Approximate values: calculated results with some random noise added.

Approximate r²SCAN puts the relative energy (Si site in bulk-like Si0.5Ge0.5 vs. main interface site) for Si0.5Ge0.5 on (111) Si with Se substitution for either Ge or Si at the interface (impurity sheet density 1.95×10¹⁴ cm⁻²) (remark: the alloy is an ordered stand-in) at about 0.13 eV.
The approximate r²SCAN value of the site energy w.r.t. the main interface site (substituting for Ga, 1st In0.5Ga0.5P atomic layer) for Sn in place of Ga or In at the interface of In0.5Ga0.5P on GaAs(001) (1.56×10¹⁴ per cm²) is 0.14 eV.
Our approximate r2SCAN+rVV10 with HSE06 band edges estimate of the electron barrier from CaTiO3 into Ta3N5 for Cmcm Ta3N5(110) on Pnma CaTiO3(010) is about 0.29 eV.
The approximate HSE06 prediction for the solute energy relative to the main interface site (Si site, third atomic layer on the Si side) of C in place of Ge or Si at the interface of Ge on Si(110) (1.59×10¹⁴ per cm²) is 0.08 eV.
The approximate r²SCAN prediction for the relative energy (Si site in bulk-like Si0.75Ge0.25 vs. main interface site) of Si0.75Ge0.25 on (001) Si with Be substitution for either Ge or Si at the interface (impurity sheet density 1.69×10¹⁴ cm⁻²) (remark: the alloy is an ordered stand-in) is about -0.1 eV.
With exchange and correlation described by approximate r²SCAN, the E_seg (relative to bulk In0.5Al0.5As) for interfacial Mn occupying Al or In lattice sites in the In0.5Al0.5As/InP(001) heterostructure (impurity sheet density 1.43×10¹⁴ cm⁻²) is 0.01 eV.
The approximate r²SCAN data give the partition energy ΔE_part (in Ge relative to in Si) for substitutional Te on Ge or Si sites at the Ge/Si(001) interface (impurity sheet density 1.69×10¹⁴ cm⁻²) as 0.0 eV.
In the approximate HSE06 description of Sb interstitial migration in ordered zinc-blende Si0.5Ge0.5 (F-43m, 1+ charge state) (remark: In r2SCAN a form with the displaced host atom further from the guest, or the host further rearranged, lies up to 0.2 eV below the lowest compact form; In r2SCAN the search met a form with two or more host atoms on other elements' sites, 1.3 eV under the path's top), the energy barrier for three-dimensional migration is 0.97 eV.
In the case of the O_i-Ge_La associate in hexagonal La2O3 (remark: the host may rearrange around Ge_La–O_i(-3)), the (-1/-3) transition level above the valence band from approximate r²SCAN is about 2.68 eV.
Note on PdS2/WSe2 bilayer (remark: this method failed a lab check: barrier for holes): hole barrier from WSe2 into PdS2 with approximate r2SCAN+rVV10 with HSE06 band edges is 0.80 eV.
For O-vacancy-assisted migration of O-site N in anatase TiO2 (I41/amd, 1+ charge state) (remark: The lowest form's or the saddle's largest moves, in the smaller cell and then in HSE06, add up to over 0.8 Å, so HSE06's value is less sure), the migration barrier along [0 1 0] at the approximate r²SCAN level of theory is 1.45 eV.
As for the Mg_C-Ge_C associate in C (Fd-3m), the (-1/-2) double acceptor level above the valence band with approximate HSE06 comes out at 4.92 eV.
